Estimates, from a fitted model

# ML-estimated volume per atom [Å³]
PtPH<sub>6</sub>NO<sub>5</sub>: 9.51
Rb<sub>3</sub>Si<sub>5</sub>B<sub>9</sub>O<sub>25</sub>: 11.75
LiHC<sub>4</sub>O<sub>4</sub>F<sub>2</sub>: 11.04
BHo<sub>2</sub>CF<sub>2</sub>: 13.47
Si<sub>2</sub>SbBrO<sub>5</sub>: 16.52
NiAs<sub>4</sub>H<sub>16</sub>N<sub>2</sub>O<sub>16</sub>: 9.93
Ba<sub>2</sub>SO<sub>5</sub> (Pna2<sub>1</sub>): 16.45
SrSc<sub>3</sub>O: 21.3
LiAlCl<sub>3</sub>: 22.5
Rb0.2K2.8AsO4: 17.74
Ba<sub>7</sub>Y<sub>6</sub>Ga<sub>2</sub>O<sub>19</sub>: 16.50
Cd<sub>6</sub>O<sub>5</sub>: 13.69
PbZn<sub>0.283</sub>Nb<sub>0.533</sub>Ir<sub>0.034</sub>Ti<sub>0.15</sub>O<sub>3</sub>: 13.31
Bi2P2CuH2O10: 11.86
K<sub>2</sub>SO<sub>3</sub>: 17.27
Li2Ca0.92Yb0.08Pb: 22.1
LaYbBi<sub>5</sub>S<sub>5</sub>O<sub>8</sub>: 18.01
Li19Na6NO3: 18.88
Al<sub>6</sub>Au<sub>5</sub>O<sub>15</sub>Br<sub>3</sub>: 14.46
Cs3Na2Mn3Ni3Cl17: 25.2
Li0.15Ca4.85P12Ir19: 15.23
KCoH<sub>4</sub>P<sub>4</sub>O<sub>14</sub>: 11.61
LuPd<sub>2</sub>: 17.68
Li<sub>3</sub>Al<sub>4</sub>Fe<sub>3</sub>O<sub>12</sub>: 9.59